A fitted model's guesses for known or invented materials (not simulated directly).

Crystal, Symmetry, Theory, Modulus of hydrostatic compression [GPa]
Zr-Ag-In compound Zr5AgIn4, P4/mmm, ML-r2SCAN, 103